| Formula | Space group | Functional | Remark | Result |
|---|---|---|---|---|
| Ca₂Pd₇ | P3̄1m | ML-DFT-r2SCAN | - | ωp 3.30 eV |
| amorphous Ta81Ba19 oxynitride with 13% N | - | ML-r²SCAN with HSE06's shift | a learned potential made the glass; this method failed a lab check | predicted Tauc gap energy ET 4.00 eV |
| a-ZrO₂/crystalline Ag₃Mo interface | - | ML-DFT-r2SCAN | a learned potential made the glass | work of separation with slabs frozen at the interface geometry 1.25 J m-2 |
| C₄CuTi₈ | C2/m | ML-DFT-r2SCAN | without LO-TO splitting | ω_max(Γ) 668 1/cm |